Machine-learning estimates, not calculations

At the surrogate HSE06 level, the nearest-neighbour configuration of C at a site normally held by Se and Br at a site normally held by Se in bulk 2H-WSe2 (remark: shallow levels aren't counted) shows a ε(0/-1) referenced to the valence band edge of 0.8 eV. At the ML-HSE06 level, substitutional Sn on the Al site and an empty Al lattice site on neighbouring sites in wurtzite AlN [P63mc] (remark: shallow levels aren't counted) shows a +2/+1 thermodynamic level (from VBM) of 0.22 eV. According to ML-HSE06, the 1NN complex of the Y_C substitutional defect with substitutional H on the Si site in 4H-SiC (remark: shallow levels aren't counted) has a +1/0 charge-state transition energy above the VBM of 0.87 eV. At the ML-predicted HSE06 level, P in place of one O atom paired with Sn on the Hf site in monoclinic HfO2 (remark: shallow levels aren't counted) shows a E(+3/-1) − E_VBM of 2.42 eV. At the ML-predicted HSE06 level, a vacancy on the Zn site paired with a Cu interstitial in wurtzite ZnO (remark: shallow levels aren't counted) shows a transition level above valence band (+1/0) of 0.69 eV. According to ML-estimated HSE06, substitutional carbon on the oxygen sublattice paired with a carbon interstitial in anatase TiO2 [I41/amd] (remark: shallow levels aren't counted) has a transition level above valence band (+8/+6) of 2.33 eV. According to ML-estimated HSE06, a complex of a Cr atom at an interstitial site and an extra, interstitial Si atom in diamond cubic Si (remark: shallow levels aren't counted) has a ε(+2/+1) above the valence band maximum of 0.07 eV. At the ML-HSE06 level, a complex of strontium on the boron site and a V_N vacancy in h-BN [P63/mmc] (remark: shallow levels aren't counted) shows a +2/+1 thermodynamic level (from VBM) of 0.12 eV. At the ML-HSE06 level, a nearest-neighbor pair of an O_i interstitial and C at an Y site in cubic Y2O3 (remark: shallow levels aren't counted) shows a location of ε(-3/-5) above the valence band edge of 5.33 eV. At the ML-predicted HSE06 level, the Mn_Zr substitutional defect with the Ba-on-Hf substitution as its nearest neighbour in Hf0.5Zr0.5O2 in hafnia's polar orthorhombic form, with Hf and Zr in alternate (001) planes (remark: shallow levels aren't counted) shows a ε(+1/0) − E_V of 1.01 eV. At the ML-predicted HSE06 level, the F_N-Fe_i pair in wurtzite GaN (remark: shallow levels aren't counted) shows a (+1/0) level measured from the valence band maximum of 2.56 eV. According to estimated HSE06, La on In's site next to a vacancy of Ga in InGaZnO4 [P2/m] (an ordered alloy) (remark: shallow levels aren't counted) has a transition level above valence band (0/-3) of 1.73 eV. According to ML-HSE06, the first-neighbour pair formed by one Nb atom in place of a host In atom and N on the O sublattice in cubic In2O3 (remark: shallow levels aren't counted) has a +6/+5 ionization level above the VBM of 0.42 eV. According to surrogate HSE06, Sr in place of one Al atom beside P in place of one O atom in alpha-Al2O3 (remark: shallow levels aren't counted) has a thermodynamic +4/+2 level above the valence band of 1.59 eV. According to estimated HSE06, one Mg atom in place of a host Si atom and a single Li atom replacing Si side by side in alpha-quartz SiO2 [P3221] (remark: shallow levels aren't counted) has a -2/-3 level relative to the VBM of 4.99 eV. At the ML-estimated HSE06 level, F on O's site next to Si on O's site in β-Ga2O3 (remark: shallow levels aren't counted) shows a transition level above valence band (+5/+3) of 1.86 eV.